- monolayer WSi$_{2}$N$_{4}$/RuO$_{2}$(110): ML-r2SCAN+rVV10 with HSE06 band edges (remark: this method failed a lab check) Φ$_{Bn}$ 2.06 eV
- monolayer h-BN/Ta(100): ML-r2SCAN+rVV10 with HSE06 band edges (remark: this method failed a lab check) Φ$_{Bn}$ 1.68 eV
- monolayer PtTe$_{2}$/Cd(10$\bar{1}$0): ML-r2SCAN+rVV10 with HSE06 band edges (remark: this method failed a lab check) Φ$_{Bn}$ 0.66 eV
- monolayer BiOCl/Pt$_{3}$Sn(111): ML-r2SCAN+rVV10 with HSE06 band edges (remark: this method failed a lab check) Φ$_{Bn}$ 0.28 eV
- monolayer WSi$_{2}$N$_{4}$/Ti$_{3}$C$_{2}$Cl$_{2}$: ML-r2SCAN+rVV10 with HSE06 band edges (remark: this method failed a lab check) Φ$_{Bn}$ 1.90 eV
- monolayer HfS$_{2}$/Ag(111): ML-r2SCAN+rVV10 with HSE06 band edges (remark: this method failed a lab check) Φ$_{Bn}$ 0.24 eV
- monolayer PtS$_{2}$/Al(110): ML-r2SCAN+rVV10 with HSE06 band edges (remark: this method failed a lab check) Φ$_{Bn}$ 0.97 eV
- monolayer ZrS3 on Sb(01-12): ML-r2SCAN+rVV10 with HSE06 band edges (remark: this method failed a lab check) Φ$_{Bn}$ 0.12 eV